PbMnF4 (lead manganese fluoride) (space group Cmc2_1)
functional: ML-r²SCAN+U
m*_DOS,h: 16.6 m_e

Chinese blue (BaCuSi4O10)
functional: ML-DFT-r2SCAN
m*_DOS,h: 13.5 m_e

Li2MgMo2O8 (lithium magnesium molybdenum oxide) (space group P-1)
functional: ML-DFT-r2SCAN
m*_DOS,h: 8.2 m_e

Cs3Ce3BiAu4S11 (space group Cc)
functional: ML-r²SCAN+rVV10
m*_DOS,h: 5.0 m_e

Cs2LiAlF6 (cesium lithium aluminum fluoride) (space group Fm-3m)
functional: ML-DFT-r2SCAN
m*_DOS,h: 19.3 m_e

Mn7CrO16 (space group P2/m)
functional: ML-r²SCAN+U
m*_DOS,h: 4.8 m_e

Na2CuO2 (space group Immm)
functional: ML-DFT-r2SCAN
m*_DOS,h: 8.5 m_e

MgNpF6 (magnesium neptunium fluoride) (space group Fm-3m)
functional: ML-r²SCAN+U
m*_DOS,h: 37.3 m_e